Machine-learning estimates, not calculations

Ru(0001)/orthorhombic perovskite-type LaScO3(010) interface / ML-r2SCAN+rVV10 (remark: this method failed a lab check: a work of adhesion's change between two substrates) / work of separation (WoS): 1.49 J m⁻²